# Values estimated by a neural network for real and hypothetical materials (not first-principles results)

Ba2MnIrSe6 [P-3m1] was studied in ML-hybrid DFT (HSE06), where its estimated band gap equals 0.00 eV. NbPd$_3$Ni$_3$ [P6$_3$/m, no. 176] was studied in ML-DFT (r2SCAN), where its estimated band gap equals 0.00 eV. Within ML-r2SCAN+rVV10, C$_{12}$H$_6$Cl$_4$ [C2/c, no. 15] is found to have an electron band mass of 3.4 m0. Within ML-r2SCAN+rVV10, amorphous Ag42Ga42B16 oxide (remark: a learned potential made the glass) is found to have a volumetric mass density of 5.69 g/cm3. RbRuI$_6$ [R$\bar{3}$m, no. 166] was studied in ML-hybrid DFT (HSE06), where its estimated band gap equals 0.16 eV. KDyTe2 [R-3m] (at 300 K) was studied in ML-r2SCAN+rVV10, where its phonon thermal conductivity of the isotopically pure crystal equals 3.15 W/mK. Li$_3$Ce$_2$MnTe$_2$S$_4$ [P4mm, no. 99] was studied in ML-DFT (r2SCAN), where its Drude plasma frequency equals 0.66 eV. amorphous Si0.8La0.2O1.38N0.35 on 4H-SiC was studied in ML-r2SCAN with hybrid band edges (remark: a learned potential made the glass; this method failed a lab check), where its conduction-band offset ΔE$_c$ (Si$_{0.8}$La$_{0.2}$O$_{1.38}$N$_{0.35}$ relative to 4H-SiC) equals 2.25 eV. The Zn–Ni exchange defect in Zn$_3$GaNi$_4$ [Pm$\bar{3}$m, no. 221] (charge: 0) was studied in ML-DFT (r2SCAN), where its ΔE for site exchange of a nearby atom pair equals 0.39 eV. Within ML-DFT (r2SCAN), amorphous Hf$_{0.73}$Al$_{0.14}$La$_{0.13}$O$_{1.87}$ (remark: a learned potential made the glass) is found to have a total dielectric constant (electronic + ionic) of 18.7. Cs$_4$KSiBiAs$_2$ [P2$_1$/m, no. 11] was studied in ML-r2SCAN+rVV10, where its bulk modulus K equals 13.8 GPa. Ir(111) on InTaO4(010) (wolframite structure) was studied in ML-r2SCAN+rVV10 with HSE06 band edges, where its Schottky barrier height for electrons equals 2.03 eV. Sr$_2$Ti$_3$O$_8$ [Pc, no. 7] was studied in ML-DFT (r2SCAN), where its effective mass (holes) equals 5.1 m0. An oxygen dopant on an arsenic site in Li$_3$Be$_3$As$_2$P [Cmme, no. 67] was studied in ML-DD-RSH-CAM (remark: further charges may be stable), where its E(0/-) - E$_{VBM}$ equals 1.76 eV. PbGa$_2$S$_6$ [R3, no. 146] was studied in ML-r2SCAN+rVV10, where its electron band mass equals 0.61 m0. the junction between β-AlIn$_x$Ga$_{1-x}$O$_3$ (x = 0.5) and β-Al$_{0.75}$In$_{0.5}$Ga$_{0.75}$O$_3$ (substrate: β-Al$_{0.5}$Ga$_{1.5}$O$_3$(010)) was studied in an ML model of a dielectric-dependent hybrid + spin-orbit coupling (remark: this method failed a lab check), where its valence band discontinuity ΔE$_v$ (positive if higher in β-AlIn$_{0.5}$Ga$_{0.5}$O$_3$) equals -0.09 eV. Within ML-DFT (r2SCAN), Ca$_2$In$_7$Sn$_2$ [C2/m, no. 12] is found to have an estimated band gap of 0.00 eV. Na$_2$YBO$_4$ [I4/m, no. 87] (temperature: 300) was studied in ML-DFT (r2SCAN), where its Tr(κ$_L$)/3 of the isotopically pure material at 300 K (BTE, r2SCAN functional) equals 2.62 W/mK. Within ML-DFT (r2SCAN), Gd4YInWO12 [P2] is found to have a formation energy from the elements of -3.28 eV atom⁻¹. Within ML-DFT (r2SCAN), the (100) surface plane of Ba$_{12}$Mg$_3$Si$_2$Ge$_4$N$_{18}$ [P$\bar{1}$, no. 2] is found to have a VBM depth below vacuum of 1.97 eV. Ti3H4 [C2/m] was studied in ML-DFT (r2SCAN), where its bulk modulus K equals 127 GPa. amorphous In$_{0.56}$Li$_{0.2}$Sn$_{0.12}$W$_{0.12}$O$_{1.54}$ was studied in ML-r2SCAN+rVV10 (remark: a learned potential made the glass), where its volumetric mass density equals 6.44 g/cm3. Within ML-DFT (r2SCAN), SrAl$_4$V$_3$Fe$_3$Rh [C2/m, no. 12] is found to have a formation energy from the elements of -0.29 eV atom⁻¹. the junction between AlAs$_{1-x}$P$_x$ (x = 0.5625) and Hg$_x$Zn$_{1-x}$S (x = 0.375) (substrate: Si$_{0.6875}$Ge$_{0.3125}$(001)) was studied in ML-HSE06 + spin-orbit coupling (remark: this method failed a lab check), where its valence band discontinuity ΔE$_v$ (positive if higher in AlAs$_{0.4375}$P$_{0.5625}$) equals 0.42 eV.